Estimates from a network trained on simulations for possibly hypothetical materials.

Calculations on substitutional magnesium on the gallium site in gallium monophosphide (F-43m) (optimal growth conditions for forming the defect) with ML-r2SCAN with HSE06 band edges (remark: further charges may be stable) yield a ΔHf (EF = E_VBM + Eg/2) of 0.4 eV. Calculations on a ScCu/Cd2SeTe(001) Schottky junction with ML-r2SCAN meta-GGA yield an interface energy of -1.0 J m⁻². Calculations on the Ag(100)/monolayer ZrS2 junction with ML-r2SCAN+rVV10 yield an unrelaxed work of separation W_sep of 0.9 J m⁻². With ML-r2SCAN with HSE06 band edges, we obtain for substitutional nitrogen on the oxygen site in germanium(IV) oxide (Pbcn) (remark: further charges may be stable) a (0/1-) charge transition level above the VBM of 2.9 eV. Calculations on a Pd(111) coating on KBr(001) with ML-r2SCAN+rVV10 with HSE06 band edges yield a barrier height ΦBn of 2.5 eV. With ML-r2SCAN+rVV10 with HSE06 band edges, we obtain for a Rh(111) coating on LiYF4(112) a barrier height ΦBn of 4.6 eV. With ML-r2SCAN+rVV10, we obtain for a (20-1)-oriented Ag2RuS2F4 surface (C2/m) a surface energy σ of 0.3 J m⁻². With ML-r2SCAN meta-GGA, we obtain for a (331)-oriented ScTaCr4 surface (F-43m) an electron work function of 3.8 eV. With an ML model of the study of a defect (r2SCAN, against HSE06's band edges, with one trapped carrier's self-interaction removed), we obtain for substitutional zinc on the calcium site in Ca2RhNbO6 (P21/c) (remark: further charges may be stable) a mid-gap defect formation energy in the most favourable chemical-potential limit of 1.1 eV. With ML-r2SCAN+rVV10, we obtain for a (0001)-oriented TiPtBi surface (R-3m) an electron work function of 4.0 eV. Calculations on a (110)-oriented Ce3AsS3 surface (P213) with ML-r2SCAN meta-GGA yield an ionisation energy of 3.8 eV. With ML-r2SCAN+rVV10, we obtain for a Bi(0001) coating on N-ended MoN(11−20) (remark: this method failed a lab check) an interface separation energy of 0.4 J m⁻². With ML-HSE06 hybrid DFT, we obtain for Cs2GaB2O7 (P6322) a predicted band gap of 0.8 eV. Calculations on a Tc3Al gate on amorphous SiO2 with ML-r2SCAN meta-GGA (remark: a learned potential made the glass) yield an unrelaxed work of separation of 1.1 J m⁻². With ML-r2SCAN meta-GGA, we obtain for non-crystalline Se0.49La0.28S0.23 (remark: a learned potential made the glass) a low-frequency dielectric constant of 22. Calculations on dilithium tetrafluoroberyllate (P1) with ML-r2SCAN meta-GGA yield a hole effective mass of 15 m₀. With ML-r2SCAN meta-GGA, we obtain for Ni3Se2F2 (P21/c) a predicted band gap of 0.3 eV. Calculations on non-crystalline silicon aluminum yttrium oxynitride (Si0.64Al0.21Y0.15O0.676N0.763) with ML-r2SCAN+rVV10 (remark: a learned potential made the glass) yield a density (d) of 3.3 g/cm^3. Calculations on amorphous Zr62Te27Ga11 oxide with ML-r2SCAN+rVV10 (remark: a learned potential made the glass) yield a density (d) of 5.4 g/cm^3. With ML-r2SCAN with HSE06 band edges, we obtain for WRh3 on diamond(001) (remark: this method failed a lab check) a barrier height ΦBn of 4.4 eV. Calculations on the InAlP (In fraction 0.125)/InAlAs (In fraction 0.25) interface, pseudomorphic on In0.1875Ga0.8125P(001) with ML-HSE06 + spin-orbit coupling (remark: this method failed a lab check) yield a conduction band offset ΔEc (positive if lower in In0.125Al0.875P) of 0.1 eV. Calculations on a (110)-oriented ordered ZnTe0.5S0.5 surface (I-42d) with ML-r2SCAN+rVV10 yield an ionisation energy of 5.8 eV. With ML-r2SCAN+rVV10, we obtain for In8H8S4W (C2) a ΔHf of -0.2 eV per atom. With ML-r2SCAN with hybrid band edges, we obtain for amorphous Dy2Si2O7 on InP (remark: a learned potential made the glass; this method failed a lab check; 4f levels left out) an electron tunneling barrier of 3.3 eV. With ML-HSE06 hybrid DFT, we obtain for Ge24N31H (R3m) a predicted band gap of 3.0 eV. Calculations on PZT 40/60 (Pmm2) with ML-r2SCAN meta-GGA yield an electronic part of the relative permittivity at the r²SCAN level of 5.9. Calculations on the R-3m RbSmSe2(0001)/R-3c Al2O3(01-12) interface with ML-r2SCAN+rVV10 with HSE06 band edges (remark: 4f levels left out) yield a valence band offset ΔEv (positive if lower in Al2O3) of 5.9 eV. Calculations on a (01-12)-oriented PbSnF6 surface (R-3) with ML-r2SCAN meta-GGA yield a surface energy σ of 0.2 J m⁻². With ML-r2SCAN meta-GGA, we obtain for a (210)-oriented ScNb2Si2 surface (P4/mbm) an electron work function of 4.1 eV. Calculations on non-crystalline Ir0.55H0.21C0.16O0.08 (2.474 g/cm3) with ML-r2SCAN+rVV10 (remark: a learned potential made the glass) yield a formation energy of 0.1 eV per atom. With ML-HSE06 + spin-orbit coupling, we obtain for the InAs/Al0.375Ga0.625As0.9375P0.0625 interface, pseudomorphic on InAs0.75P0.25(001) (remark: this method failed a lab check) a conduction band offset ΔEc (positive if lower in InAs) of 0.6 eV. With ML-r2SCAN meta-GGA, we obtain for the (010) surface of Ce3LuNi4B7Rh6C3 (Immm) an electron work function of 3.6 eV.